{"formula": "SrO-SiO2-MgO glass (molar ratio 45:42:13)", "xc": "an ML model of a learned potential", "density (d) [g/cm^3]": 3.56}
{"formula": "Au with Br in solid solution (550 K)", "xc": "ML-r2SCAN", "grain boundary segregation free energy [eV]": -0.57}